These calculated values have been blurred a little, so none is exact

When Mg on the Hf site paired with a Sn atom occupying a Hf site in monoclinic HfO2 (P21/c) is calculated with approximate HSE06 (remark: the host may rearrange around Mg_Hf–Sn_Hf(+1); a lower state of Mg_Hf–Sn_Hf(+1) may be missing), the transition level above valence band (+1/0) is 0.65 eV. We ran approximate HSE06 on the P-on-Si substitution adjacent to N at an interstitial site in 4H-SiC (remark: N_i can rearrange into a lower defect) and found that its binding energy of the +1 complex is 0.41 eV.